1. amorphous Si50Al45B5 oxide: ML-r²SCAN with HSE06's shift (remark: a learned potential made the glass; this method failed a lab check) estimated Tauc gap 6.41 eV
2. glassy HfO₂-SiO₂-TiO₂-Ta₂O₅ (23.5 mol% SiO₂, 14.3 mol% TiO₂ and 2 mol% Ta₂O₅, balance HfO₂): ML-r²SCAN with HSE06's shift (remark: a learned potential made the glass; this method failed a lab check) estimated Tauc gap 4.41 eV
3. glassy As₂₇S₄₂Te₃₁: ML-r²SCAN with HSE06's shift (remark: a learned potential made the glass; this method failed a lab check) estimated Tauc gap 1.03 eV
4. glassy In₁₃Se₁₆Te₇₁: ML-r²SCAN with HSE06's shift (remark: a learned potential made the glass; this method failed a lab check) estimated Tauc gap 0.64 eV
5. glassy Ge₂₃S₂₀Se₁₀Te₄₇: ML-r²SCAN with HSE06's shift (remark: a learned potential made the glass; this method failed a lab check) estimated Tauc gap 0.89 eV
6. amorphous Ti57Co23Ga20 oxide: ML-r²SCAN with HSE06's shift (remark: a learned potential made the glass; this method failed a lab check) estimated Tauc gap 4.00 eV
7. glassy Li₂O-Al₂O₃-SiO₂ (41.3 mol% Al₂O₃ and 7.7 mol% SiO₂, balance Li₂O): ML-r²SCAN with HSE06's shift (remark: a learned potential made the glass; this method failed a lab check) estimated Tauc gap 5.44 eV
8. glassy Zr₀.₈₆Ti₀.₀₉Hf₀.₀₅O₂: ML-r²SCAN with HSE06's shift (remark: a learned potential made the glass; this method failed a lab check) estimated Tauc gap 4.59 eV
9. glassy Si₀.₅₈B₀.₄₂OxNy (N/(N+O) = 0.05): ML-r²SCAN with HSE06's shift (remark: a learned potential made the glass; this method failed a lab check) estimated Tauc gap 7.00 eV
10. glassy La₇₅Mg₁₈S₇: ML-r²SCAN with HSE06's shift (remark: a learned potential made the glass; this method failed a lab check) estimated Tauc gap 2.27 eV
11. glassy Zr₀.₄₁Hf₀.₄₁Si₀.₁₈O₂: ML-r²SCAN with HSE06's shift (remark: a learned potential made the glass; this method failed a lab check) estimated Tauc gap 5.35 eV
12. glassy Ag₈Ge₁₄S₃₀Si₄₈: ML-r²SCAN with HSE06's shift (remark: a learned potential made the glass; this method failed a lab check) estimated Tauc gap 1.02 eV